Values estimated by a neural network for known or invented materials (not first-principles results):

## HfO2 with a Ni3Y metal gate, with 2 interfacial O atoms per nm²
ML-DFT-r2SCAN results
remark: a learned potential made the glass
unrelaxed W_sep: 3.37 J/m²

## ZrO2 with an AlAg metal gate
ML-DFT-r2SCAN results
remark: a learned potential made the glass
unrelaxed W_sep: 1.69 J/m²

## YSr on amorphous SiO2
ML-DFT-r2SCAN results
remark: a learned potential made the glass
unrelaxed W_sep: 3.16 J/m²

## SiO2 with a Hf3Pt metal gate
ML-DFT-r2SCAN results
remark: a learned potential made the glass
unrelaxed W_sep: 2.97 J/m²

## crystalline HfN on amorphous HfO2
ML-DFT-r2SCAN results
remark: a learned potential made the glass
unrelaxed W_sep: 2.78 J/m²

## ZrO2 with a largely disordered Zn3Pt metal gate
ML-DFT-r2SCAN results
remark: a learned potential made the glass
unrelaxed W_sep: 1.34 J/m²

## SiO2 with a CrHf metal gate
ML-DFT-r2SCAN results
remark: a learned potential made the glass
unrelaxed W_sep: 2.72 J/m²

## Y3Co on amorphous HfO2 with 2 O/nm² between them
ML-DFT-r2SCAN results
remark: a learned potential made the glass
unrelaxed W_sep: 3.74 J/m²

## HfSiO4 with an AlCa metal gate
ML-DFT-r2SCAN results
remark: a learned potential made the glass
unrelaxed W_sep: 2.18 J/m²

## Al2O3 with a crystalline TaZrC2 metal gate, with 2 interfacial O atoms per nm²
ML-DFT-r2SCAN results
remark: a learned potential made the glass
unrelaxed W_sep: 3.09 J/m²

## HfO2 with an Al3Ta metal gate
ML-DFT-r2SCAN results
remark: a learned potential made the glass
unrelaxed W_sep: 2.01 J/m²

## Ta3Ti on amorphous ZrO2 with 7 O/nm² between them
ML-DFT-r2SCAN results
remark: a learned potential made the glass
unrelaxed W_sep: 3.11 J/m²

## ZrO2 with a crystalline RuZrC2 metal gate, with 2 interfacial O atoms per nm²
ML-DFT-r2SCAN results
remark: a learned potential made the glass
unrelaxed W_sep: 3.81 J/m²

## HfSiO4 with a crystalline NbC metal gate, with 4.5 interfacial O atoms per nm²
ML-DFT-r2SCAN results
remark: a learned potential made the glass
unrelaxed W_sep: 1.81 J/m²

## Al3Ru on amorphous SiO2
ML-DFT-r2SCAN results
remark: a learned potential made the glass
unrelaxed W_sep: 0.79 J/m²

## PtSi on amorphous SiO2
ML-DFT-r2SCAN results
remark: a learned potential made the glass
unrelaxed W_sep: 0.57 J/m²

## BaCd on amorphous ZrO2
ML-DFT-r2SCAN results
remark: a learned potential made the glass
unrelaxed W_sep: 2.38 J/m²

## HfO2 with a CoIr metal gate, with 7 interfacial O atoms per nm²
ML-DFT-r2SCAN results
remark: a learned potential made the glass
unrelaxed W_sep: 2.17 J/m²

## HfSiO4 with a crystalline TiTaC2 metal gate
ML-DFT-r2SCAN results
remark: a learned potential made the glass
unrelaxed W_sep: 1.09 J/m²

## HfSiO4 with a RuNb metal gate
ML-DFT-r2SCAN results
remark: a learned potential made the glass
unrelaxed W_sep: 1.82 J/m²

## HfO2 with a Ta3Sb metal gate
ML-DFT-r2SCAN results
remark: a learned potential made the glass
unrelaxed W_sep: 1.01 J/m²

## crystalline MoTiN2 on amorphous HfO2 with 2 O/nm² between them
ML-DFT-r2SCAN results
remark: a learned potential made the glass
unrelaxed W_sep: 3.54 J/m²

## SiO2 with a Ta3Mo metal gate
ML-DFT-r2SCAN results
remark: a learned potential made the glass
unrelaxed W_sep: 2.41 J/m²

## ZrO2 with a CdPt metal gate, with 4.5 interfacial O atoms per nm²
ML-DFT-r2SCAN results
remark: a learned potential made the glass
unrelaxed W_sep: 3.09 J/m²